# Estimates from a network trained on simulations for materials that may not exist

We ran ML-r²SCAN on EuCuHg2 [Cmcm] and found that its energy of formation is -0.34 eV/atom.